Approximate values from a learned model for known or invented materials

According to ML-DFT-r2SCAN, ScAl2 in Fdd2 has a bulk resistivity at room temperature of 22.9 μΩ cm.